Output of a DFT surrogate for real and hypothetical materials

Crystal, Space group, System, Theory, Remark, Result
(106)-oriented tetragonal LiCu₂Mg₂Co₇ surface, P4/mmm, -, ML-r2SCAN meta-GGA, -, surface energy per unit area 1.62 J m⁻²
tetragonal AgAlS₂(101)/hexagonal Hf(0001) interface, -, -, ML-r²SCAN+rVV10, this method failed a lab check, work of separation W_sep 2.61 J m⁻²
orthorhombic LaTmSe₃, Cmcm, -, "ML-HSE06, on the structure from r²SCAN", -, high-frequency dielectric constant (HSE06) 7.11
trigonal BaAg₂MgV₂O₈, P3̄, point defect F_O, ML-HSE06 hybrid DFT, further charges may be stable, (1-/0) thermodynamic transition level above the valence band edge 3.69 eV
orthorhombic Ca₄TiN₅, Immm, -, ML-DFT (PBEsol), -, intrinsic resistivity at 300 K 77 μΩ·cm
orthorhombic SrCa₂Se₃, Immm, -, ML-r²SCAN and r²SCAN+rVV10, -, high-frequency dielectric constant ε∞ 4.95
CuCrTiS4, P2, -, ML-r2SCAN meta-GGA, -, high-frequency dielectric constant ε∞ 15.7
rhombohedral NiHf₄(PO₄)₆, R3̄, -, ML-r²SCAN+U, -, CBM effective mass 28 mₑ
(041)-oriented orthorhombic BaNi₂O₃ surface, Cmmm, -, ML-r2SCAN meta-GGA, -, surface energy per unit area 0.82 J m⁻²
cubic zinc, Fm3̄m, dilute Sc impurity, ML-r2SCAN meta-GGA, -, E_sol relative to the pure solute element -1.04 eV
cubic Sc₇MoN₈, Fm3̄m, -, ML-r2SCAN meta-GGA, -, K0 227 GPa
monoclinic CaLaMgAl₂Si₃O₁₂(OH), P2₁/m, -, ML-HSE06 hybrid DFT, -, predicted band gap 6.76 eV
rhombohedral NaTbTe₂, R3̄m, T = 300 K, ML-r²SCAN+rVV10, -, kL (no isotope scattering) 2.59 W m-1 K-1
monoclinic PbSi₂O₆, Cm, point defect Hᵢ, ML-HSE06 hybrid DFT, further charges may be stable, (0/1+) thermodynamic transition level above the valence band edge 2.78 eV
Ba3Ca4Mg, P4/mmm, -, ML-r2SCAN meta-GGA, -, bare plasma frequency ωpl 2.07 eV
La0.5Bi0.5ScO3/Y0.5Bi0.5Al0.25Sc0.75O3 on SrZrO3(001), -, -, an ML model of a dielectric-dependent hybrid+SOC, this method failed a lab check, conduction band offset of Y₀.₅Bi₀.₅Al₀.₂₅Sc₀.₇₅O₃ with respect to La₀.₅Bi₀.₅ScO₃ 0.28 eV